Surrogate-model predictions for possibly hypothetical materials (not first-principles results):

At the ML-r2SCAN+rVV10 level, the neutral Mg vacancy in ZnMg3S4 (space group #121) (Mg-rich chemical potentials) shows an E_form of 6.40 eV.
At the ML-r²SCAN level, the neutral Ag vacancy in AgAsO2 (space group #4) (Ag-rich chemical potentials) shows an E_form of 0.94 eV.